SrMgZnSb$_2$ (No. 156); ML-r²SCAN; electron effective mass m*: 0.245 m_e
Ni2AsAuF12 (C2/c); ML-r2SCAN+U (remark: without LO-TO splitting); highest optical phonon frequency at Γ: 720 cm^-1
Zr$_2$WNb$_3$ (No. 148), (10$\bar{1}$0) facet; ML-r²SCAN; surface energy γ: 2.16 J m-2
non-crystalline Si$_{0.77}$Sc$_{0.23}$O$_{1.191}$N$_{0.463}$; ML-r²SCAN (remark: a learned potential made the glass); estimated bandgap energy with band tails included: 3.26 eV